Estimates, from a fitted model

# ML-estimated thermal conductivity [W/(cm K)]; ML-estimated Debye temperature [K]; ML-estimated formation energy [eV/atom]
Ba3N2 is 0.011, 164, -0.67
Fddd CrGa2 is 0.12, 344, -0.13
Cu3NbS2.8Se1.2 is 0.029, 280, -0.68
Ga5O12Pr3 is 0.064, 500, -2.9
FeSiSn3N6 is 0.077, 488, -0.27
Li2O3Se is 0.020, 389, -1.8
Ag3CsTe2 is 0.0024, 130, -0.47
La0.92Ce0.08Zn0.6Sb2 is 0.062, 241, -0.9
Ba4P4Sb6Si3Zn5 is 0.014, 244, -0.60
V0.552P0.368O is 0.058, 530, -2.3
Ca0.34Sr0.66F2 is 0.037, 404, -4.2
KMgSn is 0.017, 220, -0.32
IrSbV is 0.061, 279, -0.38
AlSbO3 is 0.09, 382, -2.4
P2_1/c Nd5O9 is 0.034, 383, -3.5
BiO2Tl is 0.019, 157, -1.0